ML estimates

* CuMgF$_{5}$ [#71]: ML-r2SCAN formation energy from the elements -2.51 eV/atom
* amorphous SiO2/HfO2 with an oxide layer of 75% Nd and 25% Zr: ML-r2SCAN (remark: a learned potential made the glass; this method failed a lab check; the HfO2 is largely crystalline) change in threshold voltage -0.464 V
* Y$_{4}$MgZr$_{3}$Pt$_{4}$ [#189]: ML-r2SCAN bulk modulus B 100 GPa
* C$_{9}$H$_{12}$O$_{4}$(110) [#46], from the bulk band edges: ML-HSE06 ionisation energy 6.55 eV
* hexagonal SrPd$_{5}$ (10$\bar{1}$0)/cubic MgO (100) interface: ML-r²SCAN+rVV10 (remark: this method failed a lab check) ideal work of separation (W$_{sep}$) 1.00 J m⁻²
* LaAg$_{2}$Bi$_{2}$ [#129]: ML-r²SCAN+rVV10, quasi-harmonic to first order mean linear thermal expansion coefficient at 300 K from r2SCAN 17.2 10⁻⁶/K
* Sr$_{2}$Pa$_{3}$Te$_{6}$(010) [#12]: ML-r²SCAN+rVV10 surface energy γ 0.59 J m⁻²
* 1L MoTe$_{2}$ in contact with Al (100): ML-r²SCAN+rVV10 with HSE06 band edges (remark: this method failed a lab check) Schottky barrier height for electrons 0.63 eV
* a-HfPO$_{x}$N$_{y}$ (Hf:P = 61:39, O:N = 88:12): ML-r2SCAN (remark: a learned potential made the glass) ε$_{s}$ 12.0
* In$_{2}$AlSb$_{3}$(114) [#119]: ML-r2SCAN ionisation energy 4.86 eV
* ordered CaGa$_{1.5}$Al$_{0.5}$ [#69]: ML-r2SCAN formation energy from the elements -0.51 eV/atom
* Mg$_{3}$MoN$_{4}$ [#31]: ML-r2SCAN ε$_{s}$ 9.5
* cubic RbH (100)/tetragonal Ca$_{4}$P$_{2}$O (001) stack: ML-r²SCAN+rVV10 with HSE06 band edges ΔE$_{v}$ (RbH relative to Ca$_{4}$P$_{2}$O) -2.05 eV
* ordered Sr$_{0.5}$Ca$_{0.5}$Mn$_{2}$(011) [#71]: ML-r2SCAN surface energy γ 0.80 J m⁻²
* La$_{0.5}$Bi$_{0.5}$InO$_{3}$/PbZrO$_{3}$ heterojunction, (001) orientation, at the in-plane lattice constant of SrSnO$_{3}$: an ML model of a dielectric-dependent hybrid with spin–orbit coupling (remark: this method failed a lab check) ΔE$_{c}$ (PbZrO$_{3}$ relative to La$_{0.5}$Bi$_{0.5}$InO$_{3}$) -0.43 eV
* CuMg8Hg2MoTe12 [P1]: ML-HSE06 estimated energy band gap 0.85 eV